Machine-learning estimates, not calculations

| crystal | symmetry | case | method | remark | +5/+4 charge-state transition energy above the VBM [eV] |
|---|---|---|---|---|---|
| α-Al2O3 | R-3c | nearest-neighbor pair of substitutional tin on the aluminum sublattice and carbon replacing an oxygen atom | ML-predicted HSE06 | shallow levels aren't counted | 1.11 |